Learned estimates of DFT results for possibly hypothetical materials.

the Sr-Ni-Bi compound SrNiBi2 (P4/nmm, #129) was studied in ML-r²SCAN+rVV10, where its plasma frequency equals 4.68 eV.